Machine-learning estimates for materials that may not exist

ML-r2SCAN+rVV10 run on monoclinic RbFrBeCl4 (rubidium francium beryllium chloride) (P21/m, monoclinic) finished: gap to the next-higher conduction band = 1.05 eV
ML-r2SCAN+rVV10 run on triclinic C8H3Cl3Ru2O2 (P-1, triclinic) finished: gap to the next-higher conduction band = 0.02 eV
ML-r2SCAN+rVV10 run on orthorhombic K2Au2TiTe4 (potassium gold titanium telluride) (I222, orthorhombic) finished: gap to the next-higher conduction band = 0.23 eV
ML-r2SCAN+rVV10 run on AuGaI2Br2 (P1) finished: gap to the next-higher conduction band = 1.17 eV
ML-DFT-r2SCAN run on CaMg2In2N4 (Cm) finished: gap to the next-higher conduction band = 2.62 eV
ML-DFT-r2SCAN run on rhombohedral MgPo(BO3)2 (R-3, rhombohedral) finished: gap to the next-higher conduction band = 0.53 eV
ML-DFT-r2SCAN run on Sr(AlH4)2 (Pbcn) finished: gap to the next-higher conduction band = 0.06 eV
ML-r2SCAN+rVV10 run on triclinic C13H21NTe2 (P-1, triclinic) finished: gap to the next-higher conduction band = 0.22 eV
ML-r2SCAN+rVV10 run on orthorhombic Cs2MoSe4 (cesium molybdenum selenide) (Pnma, orthorhombic) finished: gap to the next-higher conduction band = 0.02 eV
ML-r2SCAN+rVV10 run on trigonal Rb2ZrAs2S6 (P-3, trigonal) finished: gap to the next-higher conduction band = 0.18 eV
ML-DFT-r2SCAN run on Li2UPuN4 (I-4m2) finished: gap to the next-higher conduction band = 0.12 eV
ML-r2SCAN+rVV10 run on Ba4OBr6 (P63mc) finished: gap to the next-higher conduction band = 0.22 eV
ML-DFT-r2SCAN run on YEr3S6 (P21/m) finished: gap to the next-higher conduction band = 0.61 eV
ML-r2SCAN+rVV10 run on Na4Ra3Sb4 (Immm) finished: gap to the next-higher conduction band = 0.62 eV
ML-DFT-r2SCAN run on hexagonal Cs6MgO4 (cesium magnesium oxide) (P63mc, hexagonal) finished: gap to the next-higher conduction band = 0.49 eV
ML-r2SCAN+rVV10 run on Sr2ZnP2 (Ibam) finished: gap to the next-higher conduction band = 0.26 eV